Neural-network predictions.

1. Mg2Si3CN4 in P-4m2: an ML model of a calculation of effective masses (r2SCAN on HSE06's structure, without spin-orbit coupling) mean hole mass 1.1 mₑ
2. BiLu15I48 in Cm, no. 8, (021)-oriented surface: ML-r2SCAN+rVV10 surface energy 0.2 J/m2
3. Cr3FeSi4 in C2/m, no. 12: ML-DFT-PBEsol bulk modulus 234 GPa
4. BaAlSn3 in I4mm, no. 107, (001)-oriented surface: ML-DFT-r2SCAN work function 3.5 eV
5. TiN(100)–single-layer ZrS2 interface: ML-r2SCAN+rVV10 unrelaxed work of separation 1.1 J/m²
6. InAlAs2(110) with a CuTe overlayer: ML-DFT-r2SCAN interface energy 0.5 J/m²
7. Sc4Cu3Zn in Pmmm, (112) surface: ML-DFT-PBEsol surface energy 1.5 J/m2
8. Ni3PdGe4 in Pm, no. 6: ML-DFT-r2SCAN phonon-limited resistivity at 300 K 15 μΩ cm